Note: every value here is a machine-learned estimate of the named method's result; none was calculated or measured. Some random noise has been added.

Estimated r²SCAN puts the relaxed separation energy per unit area for an overlayer of Ru (0001) on LiAlO₂ (100) with 9.4e14 atoms/cm² of chlorine at the buried interface (remark: not checked against measurements) at 0.2 J m⁻².
At the estimated r²SCAN level, the work of separation (relaxed separated slabs minus the joined interface, per unit area, with the impurity on its preferred side) for the Ag (111)/IrO₂ (110) interface with 1.0e15 atoms/cm² of silicon (remark: not checked against measurements) is about 1.1 J m⁻².
Estimated r2SCAN+rVV10 predicts the work of separation for rock salt-structured TaN (001) coated with Sn (100), with 9.4e14 atoms/cm² of carbon at the boundary (remark: this method has passed no lab check, and failed one on pairs that react) to be about 1.2 J m⁻².
[estimated r2SCAN+rVV10] The interfacial work of separation (both surfaces relaxed, impurity retained by the one that binds it more strongly) for the Rh (001)/corundum-structured Ga₂O₃ (112̄0) stack with a sheet density of 1.4e15 oxygen atoms per cm² between the layers (remark: this method failed a lab check: a work of adhesion's change between two substrates) is 0.4 J m⁻².
For Al (001) on rutile-structured TiO₂ (110) with oxygen at a coverage of 1.08 ML between them (remark: this method failed a lab check: a work of adhesion's change between two substrates), estimated r2SCAN+rVV10 gives the work of separation (relaxed, with the impurity staying on whichever surface gives the lower energy) as 2.69 J m⁻².
The estimated r2SCAN+rVV10 functional places the work of separation for the Pd (001)/bixbyite-structured In₂O₃ (110) boundary decorated with oxygen at a coverage of 1.11 ML (remark: this method failed a lab check: a work of adhesion's change between two substrates) at 0.4 J m⁻².
For the interface between Na (110) and Si-ended CoSi (111) containing carbon at 1.70 monolayer coverage (remark: this method has passed no lab check, and failed one on pairs that react), estimated r2SCAN+rVV10 gives the relaxed work of separation (cost per unit area of detaching the film, with the impurity on the more favourable face) as 1.62 J m⁻².
The estimated r²SCAN functional places the film-substrate work of separation (including relaxation, with the impurity remaining on the surface where it is more stable) for the Bi (0001)/PtSi (111) junction incorporating a sheet density of 1.2e15 chlorine atoms per cm² (remark: not checked against measurements) at 0.78 J m⁻².
Within the estimated r²SCAN approximation, the work of separation for the Ag (111)/W₂C (111) interface after the addition of an amount of fluorine equivalent to 1/2 ML (remark: not checked against measurements) takes the value 0.44 J m⁻².
System: Co-ended CoSi (111) covered first with 8.0 chlorine atoms per square nanometre and then with Au (111) (remark: this method has passed no lab check, and failed one on pairs that react); functional: estimated r2SCAN+rVV10; relaxed work of adhesion: 0.19 J m⁻².
